ML-r²SCAN gives W18CS35 (P3m1) an electronic permittivity of 10.8.

ML-r2SCAN+rVV10 gives RbTaOBr4 (C2) a hole mass of 2.13 m_e.

ML-HSE06 predicts that CoNi12Bi2Au (P4/nmm) has a predicted band gap of 0.00 eV.

ML-r2SCAN, quasi-harmonic to first order gives BeGaSiBN4 (I-4) a mean linear thermal expansion at 300 K by r2SCAN of 3.4 10⁻⁶/K.

ML-r²SCAN predicts that O and Si on each other's sites in Si4CO9 (P2/m) (charge: 0) has an energy to exchange two nearby atoms of 10.08 eV.

ML-r²SCAN gives RuGe (P3) a predicted band gap of 0.05 eV.

ML-r²SCAN predicts that YIn3Sn2 (C2/m) has a formation energy of -0.27 eV per atom.

ML-r2SCANh predicts that K3V5O14 (P31m) has an electronic permittivity of 3.82.

ML-r²SCAN predicts that TaRu on amorphous Al2O3 (remark: a learned potential made the glass) has a unrelaxed work of separation of 2.56 J/m².

ML-r²SCAN gives a (110)-oriented SrCa2MgHg2Te6 surface (Pna21) an ionization energy of 5.32 eV.

ML-r²SCAN gives amorphous Al67Si26La7 oxide (remark: a learned potential made the glass) a predicted gap with tail states of 4.25 eV.

ML-r²SCAN gives Mn3Sn12B2Pd6O3 (Ima2) a predicted band gap of 0.00 eV.

ML-r²SCAN gives CrBe on amorphous Al2O3 (remark: a learned potential made the glass; this method failed a lab check) an effective work function of 3.93 eV.

ML-r2SCAN+rVV10 gives Pnma Ca2SiO4(010) on F-43m NbFeSb(110), fit 2 (remark: this method failed a lab check) a work of separation of 1.38 J/m².

ML-HSE06 gives InZr2SiS2 (P-3m1) a predicted band gap of 0.00 eV.

ML-HSE06 gives V_Sb in Sc3Sb5O12 (I-43m) (remark: further charges may be stable) a transition level above valence band (+1/0) of 1.08 eV.

ML-r²SCAN gives SrScAg2 (R-3m) a predicted band gap of 0.00 eV.

ML-r²SCAN gives Mg2ZrSc4MnZn5 (Cmmm) a formation energy of -0.25 eV per atom.

ML-r2SCAN+rVV10 with HSE06 band edges predicts that PdSe2 monolayer/NiAl(110) (remark: this method failed a lab check) has an electron barrier of 1.02 eV.

ML-r2SCAN+rVV10 gives Pm-3n W(110) deposited on Pm-3m SmZn(110) (remark: this method failed a lab check) a work of separation of 3.65 J/m².

ML-r²SCAN gives NaBi12O20 (I23) a predicted band gap of 0.00 eV.

ML-r²SCAN gives a-Ta11.6Nb9.3Ge9O70.1 (remark: a learned potential made the glass) a static dielectric constant of 14.4.

ML-r2SCAN+rVV10 gives CuPd(110) on Hf-terminated HfB2(0001) (remark: this method failed a lab check) a work of separation of 4.91 J/m².

ML-PBE0 gives magnesium zirconate (R3c) a formation energy of -3.28 eV per atom.